# Estimates from a network trained on simulations for materials that may not exist

Calculations on Si<sub>Te</sub> in Te<sub>2</sub>SO<sub>7</sub> (Pmn2<sub>1</sub>, orthorhombic) with ML-r²SCAN+rVV10 with HSE06 band edges (remark: further charges may be stable) yield a (+/0) defect level below the bottom of the conduction band of 3.70 eV.